Estimated by a model fitted to DFT

HfO2 in Pca21, Fe atom at an interstitial site, q = +3, polar orthorhombic
functional: ML-estimated r2SCAN
migration barrier: 2.63 eV

zinc-blende SiGe, interstitial O beside a S atom occupying a Ge site, an ordered alloy
functional: surrogate HSE06
binding energy of the +2 complex: 0.38 eV

ZnTe, Mg_Zn with a neighbouring V_Zn in charge state -2, zinc-blende
functional: ML-estimated HSE06
migration enthalpy: 1.25 eV

monoclinic ZrO2, single C atom replacing Zr paired with the Sr-on-Zr substitution at nearest-neighbour distance
functional: ML-estimated HSE06
fixed-charge binding energy (q = -6): -0.75 eV

wurtzite BeO, chlorine on the oxygen site paired with phosphorus replacing an oxygen atom
functional: ML-HSE06
charge-neutral pair binding energy: 6.31 eV

AlAs, Nb on the Al site paired with a Al vacancy in the -1 charge state, zinc-blende
functional: ML-predicted r2SCAN
activation energy for migration: 2.03 eV

diamond, extra F atom between lattice sites paired with the Pt_C substitutional defect at nearest-neighbour distance
functional: ML-estimated HSE06
defect-pair binding energy for Pt_C(+1) + F_i(-1) → Pt_C–F_i(0): 2.45 eV

α-Al2O3, Li-on-Al substitution and a single Ga atom replacing Al side by side
functional: estimated HSE06
Fermi-level-dependent binding energy at mid-gap: 0.05 eV

4H-SiC in P63mc, nearest-neighbor pair of a F interstitial and Ga on the C site
functional: surrogate HSE06
binding energy (positive if they attract) (Fermi level at the conduction band's bottom): -0.1 eV

O1 Zn1, complex formed by Zn-site Ba and a vanadium interstitial defect
functional: ML-HSE06
binding energy (positive if they attract) (Ba_Zn(0) + vanadium_i(+3) → Ba_Zn–vanadium_i(+3)): 0.11 eV

silicon, N on Si's site next to Pd on Si's site
functional: estimated HSE06
charge-conserving binding energy for N_Si(0) + Pd_Si(0) → N_Si–Pd_Si(0): 1.55 eV

HfSiO4, interstitially diffusing Mn in the +1 charge state, zircon-type
functional: ML-estimated HSE06
rate-limiting migration barrier: 0.64 eV

hexagonal La2O3, first-neighbour pair formed by the S-on-O substitution and substitutional Ge on the La site
functional: ML-estimated HSE06
remark: shallow levels aren't counted
depth of the -1/-3 level below the CBM: 0.85 eV

w-AlN, substitutional Be on the Al sublattice paired with I on the N site
functional: ML-predicted HSE06
remark: shallow levels aren't counted
transition level above valence band (+2/+1): 0.08 eV

diamond-cubic Ge in Fd-3m, one N atom in an interstitial position as a nearest neighbour of Bi at a site normally held by Ge
functional: surrogate HSE06
remark: shallow levels aren't counted
thermodynamic +1/0 level above the valence band: 0.15 eV

Sc2O3 in Ia-3, Fe(i)^+2, bixbyite
functional: estimated HSE06
migration barrier: 1.42 eV

bulk 2H-WS2, complex of copper on the tungsten site and niobium at a tungsten site
functional: estimated HSE06
energy lowering upon pairing, Cu_W(-2) + Nb_W(-1) → Cu_W–Nb_W(-3): -0.85 eV

fluorite CeO2, Cu substituting for Ce next to a Li atom at an interstitial site
functional: ML-HSE06
remark: shallow levels aren't counted
charge transition level (+2/+1) below the conduction band minimum: 3.1 eV

MgO in Fm-3m, sodium interstitial beside interstitial hydrogen
functional: surrogate HSE06
binding energy for all-neutral constituents: 3.17 eV

zinc-blende GaAs in F-43m, Cu_i-O_i complex
functional: ML-estimated HSE06
energy gain upon Cu_i(+1) + O_i(0) → Cu_i–O_i(+1): 0.25 eV

sinoite (Si2N2O), complex of the Si_N substitutional defect and a vacancy on the N sublattice at nearest-neighbour separation
functional: ML-estimated HSE06
remark: shallow levels aren't counted
-1/-2 ionization level above the VBM: 4.2 eV

bixbyite Y2O3, vacancy-assisted As on O sites (with V_O) [-1]
functional: ML-estimated HSE06
migration barrier: 3.04 eV

bulk 2H-MoS2, Al on the Mo site paired with Zr substituting for Mo
functional: estimated HSE06
remark: shallow levels aren't counted
ε(-1/-2) referenced to the valence band edge: 0.19 eV

β-Ga2O3, substitutional Y on the Ga site and a single Be atom replacing Ga side by side
functional: ML-HSE06
remark: shallow levels aren't counted
+1/0 level, VBM-referenced: 0.7 eV

β-Si3N4, substitutional Zn on the Si site paired with interstitial O at nearest-neighbour distance
functional: ML-estimated HSE06
binding energy for Zn_Si(0) + O_i(+1) → Zn_Si–O_i(+1): 0.99 eV

CuAu-I ordered InGaAs2, nearest-neighbor pair of a H interstitial and Lu substituting for Ga, an ordered alloy
functional: estimated HSE06
pair binding energy for a Fermi level at mid-gap: 0.23 eV

GaP in F-43m, Ge atom at an interstitial site in the +4 charge state, zinc-blende
functional: surrogate r2SCAN
migration barrier: 1.93 eV

wurtzite GaN, Si_N-V_Ga complex
functional: surrogate HSE06
binding energy of the -2 complex: 2.67 eV

h-BN in P63/mmc, nearest-neighbor pair of a H_i interstitial and phosphorus replacing a boron atom
functional: estimated HSE06
remark: shallow levels aren't counted
ε(+1/-1) − E_V: 4.57 eV

low quartz (SiO2), complex of Fe substituting for Si and interstitial Na at nearest-neighbour separation
functional: ML-estimated HSE06
binding energy (Fermi level at the conduction band's bottom): 0.2 eV

rutile SnO2, nearest-neighbour pair of substitutional Zn on the Sn site and the Y-on-Sn substitution
functional: ML-HSE06
binding energy of the complex formed via Y_Sn(0) + Zn_Sn(+1) → Y_Sn–Zn_Sn(+1): 1.19 eV

alpha-SnO in P4/nmm, Br_O-Ga_Sn pair
functional: estimated HSE06
charge-neutral pair binding energy: 0.96 eV